Ag4P2O7 in #194 | ML-r2SCAN | conduction-band effective mass: 0.50 mₑ
Rb2Pb2Ti2O7 in #147 | ML-r2SCAN | conduction-band effective mass: 0.92 mₑ
AgPdSbSe3 in P212121 | ML-r2SCAN+rVV10 | conduction-band effective mass: 0.57 mₑ
Sr2ZnP2 in Cmc21 | ML-r2SCAN+rVV10 | conduction-band effective mass: 0.32 mₑ
K2Na3CaSnBr9 in P1 | ML-r2SCAN+rVV10 | conduction-band effective mass: 1.57 mₑ
C2H7IN6 in #33 | ML-r2SCAN+rVV10 | conduction-band effective mass: 6.4 mₑ
chlorine cyanide in #59 | ML-r2SCAN+rVV10 | conduction-band effective mass: 1.90 mₑ
K2NaAs in #194 | ML-r2SCAN+rVV10 | conduction-band effective mass: 0.158 mₑ
Sc2LuIO8 in #65 | ML-r2SCAN | conduction-band effective mass: 0.71 mₑ
Cu(H2VO2)2 in Pbca | ML-r2SCAN+rVV10 | conduction-band effective mass: 7.4 mₑ
LaCl2F in #194 | ML-r2SCAN+rVV10 | conduction-band effective mass: 18.8 mₑ
Rb2PbIn2O6 in #12 | ML-r2SCAN | conduction-band effective mass: 0.40 mₑ
C8H23Cl2B3V in #9 | ML-r2SCAN+rVV10 | conduction-band effective mass: 22.8 mₑ
CaZnNBr in #166 | ML-r2SCAN+rVV10 | conduction-band effective mass: 0.30 mₑ
InWN3 in #4 | ML-r2SCAN | conduction-band effective mass: 0.88 mₑ
KOsBr6 in #160 | ML-r2SCAN+rVV10 | conduction-band effective mass: 2.9 mₑ